formula  method  remark  Schottky barrier to the conduction band [eV]
hexagonal Si₃N₄(0001) with a Ru₅Si₃(010) overlayer, fit 2  ML-r2SCAN+rVV10 with HSE06 band edges  this method failed a lab check  4.2
PbZrO₃(100) with a Pd(100) overlayer, fit 4  ML-r2SCAN+rVV10 with HSE06 band edges  this method failed a lab check  2.4
SiO₂(110) [I4̄2d] with a V₂AlN(101̄0) [P6₃/mmc] overlayer  ML-r2SCAN+rVV10 with HSE06 band edges  this method failed a lab check  2.7
BaS(100) with an YPt₃(100) overlayer  ML-r2SCAN+rVV10 with HSE06 band edges  this method failed a lab check  0.8
ScPdSb(110) with a CoSi₂(111) overlayer  ML-r2SCAN+rVV10 with HSE06 band edges  this method failed a lab check  0.4
CuInTe₂(110) with a NbC(100) overlayer  ML-r2SCAN+rVV10 with HSE06 band edges  this method failed a lab check  0.5
BiOI(001) with a Ca(111) overlayer  ML-r2SCAN+rVV10 with HSE06 band edges  this method failed a lab check  -0.6
SrSe(100) with a Ru(101̄0) overlayer  ML-r2SCAN+rVV10 with HSE06 band edges  this method failed a lab check  0.7
Gd₃NbO₇(010) with an IrO₂(110) overlayer  ML-r2SCAN+rVV10 with HSE06 band edges  this method failed a lab check; 4f levels left out  2.8
Bi₂Al₄O₉(001) with a Ti₃B₄(001) overlayer  ML-r2SCAN+rVV10 with HSE06 band edges  this method failed a lab check  1.0
GeS(001) with a RuO₂(110) overlayer  ML-r2SCAN+rVV10 with HSE06 band edges  this method failed a lab check  1.2
P63/mmc Pt2B(10-10) on Fm-3m YN(100)  ML-r2SCAN+rVV10 with HSE06 band edges  this method failed a lab check  0.0